A fitted model's guesses for known or invented materials (not first-principles results).

ML-r²SCAN+rVV10 with HSE06 band edges gives a tetragonal BaSrTi2O6 (100) [perovskite (110)]/tetragonal Ba2ZrO4 (001) junction a valence offset (film less substrate) of -0.7 eV.

ML-r²SCAN+rVV10 with HSE06 band edges gives an orthorhombic CaZrO3 (001)/cubic BaZrO3 (100) junction, fit 2 a valence offset (film less substrate) of -0.3 eV.